Read every value below as a machine-learned estimate of what the stated method would give, not as a calculation or measurement. Some random noise has been added.

As for Nb at an interstitial site at the plane of contact between Y2C and Si(001) (remark: an idealized interface), the energy of segregation (dopant at the optimal interface site minus dopant in the semiconductor) with surrogate r2SCAN meta-GGA comes out at -2.4 eV.
The interface segregation energy (lowest-energy interface site minus semiconductor bulk site) obtained with surrogate r2SCAN meta-GGA for a substitutional Be atom at the interface between Mo3Ge and Ge(001) (remark: an idealized interface) is -0.7 eV.
At the surrogate r2SCAN meta-GGA level, the interface segregation energy (referenced to the dopant inside the semiconductor, negative if the best interface site attracts it) for a single Zn atom replacing Ge at the interface of W on Ge(001) (remark: an idealized interface) is -0.9 eV.
Going by surrogate r2SCAN meta-GGA, the solute segregation energy (energy with the dopant at its preferred interface site less that with it in the semiconductor) for the Na_i defect at the interface that Ge(111) forms with MoSi2 (remark: an idealized interface) should be about 0.3 eV.
The entry for the Ta interstitial at the interface that Ge(110) forms with Sb (remark: an idealized interface) records the surrogate r2SCAN meta-GGA best-site segregation energy as -2.1 eV.
If surrogate r2SCAN meta-GGA is used for the Ti5Ge3 (Mn5Si3 type)/Ge(001) interface with Zn on the Ge sublattice (remark: an idealized interface), the resulting segregation energy per atom (most stable interface position minus a position inside the semiconductor) is about -0.73 eV.
In surrogate r2SCAN meta-GGA, the segregation energy (best interface site versus semiconductor bulk, negative values favour pile-up) associated with the Co interstitial at the interface of NiAl on Ge(110) (remark: an idealized interface) is -2.3 eV.
For interstitial Na at the buried interface of Zr0.6Tm0.4O1.54N0.17-covered Si(001) (remark: an idealized interface; a learned potential made the glass), the energy of segregation (dopant at the optimal interface site minus dopant in the semiconductor) at the surrogate r2SCAN meta-GGA level of theory is about -3.8 eV.
